At the ML-r²SCAN level, a dilute Co impurity in Sn [#141] shows a solution enthalpy referenced to the pure solute element of 1.30 eV.
According to ML-r2SCAN+rVV10, Ag$_4$SeS(010) [#65] has an ionization energy of 5.59 eV.
At the ML-r2SCAN+rVV10 level, Ba$_4$SSe$_3$ [#139] shows a hole mass of 0.85 m₀.
At the ML-r²SCAN level, LiPuO2 [P21/c] shows a direction-averaged phonon thermal conductivity of the isotopically pure crystal at 300 K from the Boltzmann transport equation with r2SCAN of 3.7 W/m·K.
According to ML-r²SCAN, Cu$_2$PtSi [#216] has a r2SCAN plasma frequency of 7.95 eV.
According to ML-r²SCAN, a Co$_3$Nb/amorphous Al$_2$O$_3$ gate stack, interfacial oxygen 2 nm⁻² (remark: a learned potential made the glass; this method failed a lab check) has a Φ$_m$,eff of 4.39 eV.
According to ML-HSE06, CsAsF$_4$ [#4] has an ε$_{inf}$ of 2.12.
At the ML-r2SCAN+rVV10 level, Cd$_2$Ge$_2$SbP$_3$(40$\bar{1}$) [#5] shows a surface energy per unit area of 0.76 J m-2.
According to ML-PBEsol, TaSn$_7$Ge$_{12}$ [#12] has a formation energy from the elements of 0.10 eV atom⁻¹.
According to ML-r²SCAN, ZrV$_2$N$_3$(001) [#63] has a work function φ of 3.20 eV.
At the ML-r2SCAN with hybrid band edges level, amorphous Ti0.8Y0.2O1.16N0.5 on SiGe (remark: a learned potential made the glass; this method failed a lab check) shows an electron injection barrier of 0.37 eV.
According to ML-r2SCAN+rVV10, amorphous Si$_{15.4}$Al$_{14.7}$Sr$_{8.5}$O$_{61.4}$ (remark: a learned potential made the glass) has a per-atom formation energy of -3.18 eV atom⁻¹.
According to ML-r²SCAN, Ba$_4$Li$_6$Nb$_2$B$_2$O$_{15}$ [#75] has an electron effective mass m* of 2.15 m₀.
According to ML-r²SCAN, C$_2$Pt$_4$Cu$_3$ [#12] has a bare plasma frequency ω$_{pl}$ of 4.18 eV.
According to ML-r²SCAN, SrLi$_2$SiF$_8$ [#10] has a hole mass of 9.7 m₀.
At the ML-r2SCAN+U level, ZnCAlO$_4$ [#15] shows a formation energy from the elements of -2.13 eV atom⁻¹.